tetragonal La2BiO2 [I4/mmm], (110) surface plane by ML-r2SCAN -> surface energy per unit area 0.78 J/m²
monoclinic Zr3OSe [C2/m], (11-1) surface plane by ML-r2SCAN -> surface energy per unit area 1.22 J/m²
orthorhombic Nb3Rh4 [Immm], (110) surface plane by ML-r2SCAN -> surface energy per unit area 2.31 J/m²
triclinic Cd4BaBe3S8 [P1], (320) surface plane by ML-r²SCAN+rVV10 -> surface energy per unit area 0.62 J/m²
orthorhombic LaAs3O9 [C2221], (130) surface plane by ML-r2SCAN -> surface energy per unit area 0.63 J/m²
trigonal NaIrO2 [P-3m1], (0001) surface plane by ML-r2SCAN -> surface energy per unit area 1.01 J/m²
Pt3AgB [Imm2], (010) surface by ML-r2SCAN -> surface energy per unit area 1.51 J/m²
orthorhombic Cr5Re10Mo2W3 [Pmm2], (101) surface plane by ML-r2SCAN -> surface energy per unit area 3.34 J/m²